Crystal, Symmetry, Case, Functional, Heat-carrier mean free path (median) [nm]
tetragonal HgAgInCdSe4, I-42m, temp. 300 K, ML-DFT-r2SCAN, 5
monoclinic ZnAg2GeTeSe3, Cm, temp. 300 K, ML-r2SCAN+rVV10, 5